These calculated values have been blurred a little, so none is exact.

The short answer is that the approximate DFT-r2SCAN minimum computed energy of the pair at 3.53 Å relative to the pair at its shortest separation (total charge 0) for N_{O}-P_{Si} in α-quartz silica (P3221) is about 1.54 eV.
Note on Al_{Ga}-O_{N} in wurtzite gallium nitride: minimum computed energy of the pair at 3.23 Å relative to the pair at its shortest separation (total charge +1) with approximate DFT-r2SCAN is about 0.0 eV.
Method: approximate DFT-r2SCAN; property: minimum computed energy of the pair at 3.84 Å relative to the pair at its shortest separation (total charge -3); structure: C_{O}-La_{Hf} in baddeleyite-type hafnium oxide; value: about -0.56 eV.
Note that the approximate DFT-r2SCAN minimum computed energy of the pair at 3.22 Å relative to the pair at its shortest separation (total charge +2) for Cl on O's site next to Hf on Al's site in α-Al2O3 (R-3c) is about -0.2 eV.
The approximate DFT-r2SCAN value of the minimum computed energy of the pair at 5.55 Å relative to the pair at its shortest separation (total charge 0) for B_{Ge}-P_{Ge} in zinc-blende SiGe (F-43m, an ordered alloy) is 0.07 eV.
Modelling Si on Ga's site next to Zn on Ga's site in CuAu-I ordered InGaAs2 (P-4m2, an ordered alloy) with approximate DFT-r2SCAN, one finds that the minimum computed energy of the pair at 5.92 Å relative to the pair at its shortest separation (total charge 0) is 0.30 eV.
Going by approximate DFT-r2SCAN, the minimum computed energy of the pair at 3.75 Å relative to the pair at its shortest separation (total charge 0) for F_{O}-Ga_{Zr} in monoclinic zirconia should be 0.4 eV.
[approximate DFT-r2SCAN] The minimum computed energy of the pair at 4.37 Å relative to the pair at its shortest separation (total charge 0) for F_{O}-N_{O} in bixbyite indium oxide is about 0.2 eV.
